Q: What does an ML model of the study of adsorption in HSE06+D4 (starting from r²SCAN's structures) give for the (102) surface of NiAl3Ge3 (P4/nmm)?
A: The oxygen adsorption energy E_ads at the HSE06-D4 level is -1.32 eV.

Task: estimate the ML-r²SCAN+rVV10 with HSE06 band edges result for ZnCr2O4(100) [Fd-3m] with a BaF2(111) [Fm-3m] overlayer.
Answer: valence band discontinuity ΔE_v (positive if higher in BaF2) -3.03 eV

Task: estimate the ML-r2SCAN result for amorphous La0.56Al0.23Si0.21O1.605 (remark: a learned potential made the glass).
Answer: estimated E_gap (incl. tail states) 4.29 eV

Q: What does ML-r2SCAN give for amorphous SiSrOxNy (Si:Sr = 90:10, O:N = 70:30) (remark: a learned potential made the glass)?
A: The estimated E_gap (incl. tail states) is 3.51 eV.

Q: What does ML-r2SCAN give for a TiNi2Ga/CdTe(001) Schottky contact?
A: The specific interfacial energy is 0.73 J/m².

Q: What does ML-r²SCAN with HSE06 band edges give for a H interstitial defect in orthorhombic BaAc2O4 (Pnma) (at the chemical potential limit most favorable to the defect) (remark: further charges may be stable)?
A: The energy of defect formation with the Fermi level at the gap centre is 0.34 eV.

Q: What does an ML model of a dielectric-dependent hybrid + spin-orbit coupling give for a β-Al0.25In0.25Ga1.5O3/β-AlGa0.75In0.25O3 heterostructure on β-Ga2O3(010) (remark: this method failed a lab check)?
A: The valence band discontinuity ΔE_v (positive if higher in β-Al0.25In0.25Ga1.5O3) is 0.09 eV.

Q: What does ML-r2SCAN give for a (11-23)-oriented surface of rhombohedral Ti2Fe3Sb2 (R3m) (from the bulk band edges)?
A: The ionization energy is 4.13 eV.

Task: estimate the ML-r²SCAN with HSE06's shift result for amorphous Ge49Na32Nb19 oxide (remark: a learned potential made the glass; this method failed a lab check).
Answer: estimated Tauc gap 4.60 eV

Q: What does ML-r2SCAN give for the MoTa–a-ZrO2 interface (remark: a learned potential made the glass)?
A: The ideal work of separation with unrelaxed surfaces is 3.28 J/m².

Task: estimate the ML-r2SCAN result for amorphous Zr30Cu31Mo24N15 (remark: a learned potential made the glass; the modulus is about 15% above a fully relaxed glass's).
Answer: Young modulus 125 GPa

Task: estimate the ML-r²SCAN+rVV10 with HSE06 band edges result for 1L TiS3 contacted by TaC(100) (remark: this method failed a lab check).
Answer: Schottky barrier Φ_n 0.10 eV

Task: estimate the ML-r2SCAN result for rhombohedral Ba2SrMg9 (R-3m).
Answer: compression modulus 26.3 GPa

Q: What does ML-HSE06 give for amorphous Si0.55Al0.29Y0.16O1.775 (remark: a learned potential made the glass)?
A: The estimated E_gap (incl. tail states) is 5.78 eV.

Q: What does ML-r²SCAN+U and HSE06 give for monoclinic CrSnF7 (P21)?
A: The static dielectric constant κ is 6.08.

Task: estimate the ML-r²SCAN+rVV10 result for a film of CuPd(110) on KCl(001) (remark: this method failed a lab check).
Answer: work of separation W_sep 0.52 J/m²